Properties predicted by machine learning for real and hypothetical materials:

| Crystal | Symmetry | Case | Theory | Remark | Result |
|---|---|---|---|---|---|
| Sr0.5Ca0.5TiO3/LaScO3 on SrTiO3(001) | - | - | an ML model of a dielectric-dependent hybrid + spin-orbit coupling | this method failed a lab check | band offset CBM(LaScO3) − CBM(Sr0.5Ca0.5TiO3) 2.52 eV |
| film of hexagonal NbSe2(0001) on β-Co(110) | - | - | ML-r²SCAN+rVV10 | this method failed a lab check | work of separation per unit area 1.87 J/m² |
| (112) Na3Ta3V2O14 surface | P-4m2, No. 115 | from the bulk band edges | ML-HSE06 | - | E_vac − E_VBM 7.92 eV |
| Ag2Ta4O11 | C2/c, No. 15 | - | ML-r2SCAN | - | hole mass 4.2 m_e |
| MnSiP5 | Cm, No. 8 | S_P center | ML-HSE06 | further charges may be stable | ε(0/-1) − E_v 1.34 eV |
| cubic NaF(100)/cubic InAs(111)A junction | - | - | ML-r²SCAN+rVV10 with HSE06 band edges | - | band offset VBM(NaF) − VBM(InAs) -5.45 eV |
| K5Tl(CO3)Se3 | P-1, No. 2 | - | ML-r2SCAN | - | conduction-band effective mass 0.61 m_e |
| TlTiCl4 | C2/m, No. 12 | - | ML-r²SCAN+U+rVV10 | - | conduction-band effective mass 4.3 m_e |
| rhombohedral KPrS2(10-11)/cubic InAs(111)A junction | - | - | ML-r²SCAN+rVV10 with HSE06 band edges | 4f levels left out | band offset VBM(KPrS2) − VBM(InAs) -1.68 eV |
| In2Ti2O7 | C2/m, No. 12 | Rh_In center | ML-r²SCAN with HSE06 band edges | further charges may be stable | ε(0/-1) − E_v 3.65 eV |
| Mo(110) on Li2SiO3(100) (lithium metasilicate structure) | - | - | ML-r²SCAN+rVV10 | this method failed a lab check | interface separation energy 0.68 J/m² |
| ZnSnF4 | P-1, No. 2 | - | ML-r²SCAN+rVV10 | - | ΔE_f -2.51 eV per atom |
| Li3Mn3NbNiO14 | P63, No. 173 | - | ML-r²SCAN+U | - | conduction-band effective mass 5.4 m_e |
| Cs2CuSb2Ir | R-3, No. 148 | - | ML-r²SCAN+rVV10 | - | compression modulus 23.6 GPa |
| Sc4RhIn3 | P4/mmm | Rh and In on each other's sites, charge: 0 | ML-r2SCAN | - | defect formation energy E_form of a closely spaced antisite pair 1.03 eV |
| Cs2CuNbS4 | Fddd | - | ML-r²SCAN+rVV10 | - | average LTC at 300 K excluding isotope scattering, from r2SCAN Boltzmann transport calculations 0.94 W/m·K |